These calculated values have been blurred a little, so none is exact

Q: What does approximate HSE06 give for C at a site normally held by O immediately neighbouring Ge occupying one Al site in alpha-Al2O3 (remark: C_O–Ge_Al(+4) may not be converged; C_O–Ge_Al(+3) has rearranged away from the named sites; the host may rearrange around C_O–Ge_Al(+4))?
A: The ε(+4/+3) referenced to the valence band edge is 0.62 eV.

Q: What does approximate HSE06 give for the nearest-neighbour pair of La substituting for Hf and substitutional Ta on the Hf site in polar orthorhombic HfO2 (remark: some electrons of La_Hf–Ta_Hf(-4) may be the host's own; La_Hf–Ta_Hf(-4) may not be converged; some electrons of La_Hf–Ta_Hf(-5) may be the host's own; La_Hf–Ta_Hf(-5) may not be converged)?
A: The -4/-5 charge-state transition energy above the VBM is 5.91 eV.